Estimates, from a fitted model

# ML-estimated energy of formation [eV/atom]; ML-estimated thermal conductivity κ [W/(cm K)]; ML-estimated compression modulus [gigapascals]; ML-estimated θ_D [K]
La3S3I4Br -1.95 0.008 28.1 166
VCu4 0.08 0.20 145 339
NaCu 0.13 0.9 24.2 208
Sr3AlSe4Br -2.00 0.0074 38.1 222
Sc3GaS6 -1.86 0.024 82 375
trigonal SbCl2 (P-3m1) -0.78 0.012 18.1 167
BaZn(PO3)2 -2.69 0.017 58 350
K3ScO3 -2.36 0.021 47.9 343
CaSe2 -1.49 0.021 51 267
Gd3Si4 -0.77 0.068 88 355
FeRh4 -0.05 0.46 238 430
SeBr2 -0.21 0.010 10.1 118
RuSi2 -0.50 0.17 199 600
Li16.42Si3.6Al0.4 -0.24 0.037 28.5 494
TiRh2Si -0.95 0.078 217 390
TiSeO5 -1.81 0.032 59 429
Ga2Te -0.27 0.14 37.7 209
GeO -1.41 0.064 39.6 380
Ba0.49Sr0.51O -2.95 0.025 82 342
orthorhombic Ge2Rh (Fddd) -0.41 0.15 151 347
Ba3Fe2TeO5 -2.28 0.019 75 284
rhombohedral CsSn0.1Ge0.9Br3 (R3m) -1.29 0.0041 14.1 140
S4SiTe -0.38 0.018 18.5 213
KS3 -0.63 0.015 14.7 218
CoAg3 0.20 0.58 114 244
SrNbN2 -1.41 0.13 175 518
Nd2Sc2CdGeO9 -3.17 0.017 147 438
BaZnOSe -2.03 0.020 58 252
monoclinic SO (P21/c) -0.84 0.040 9.4 208
CaCO2 -2.29 0.054 62 410
Hg(GeN)2 0.01 0.08 66 284
Bi2Se0.77Te2.23 -0.19 0.011 37.9 166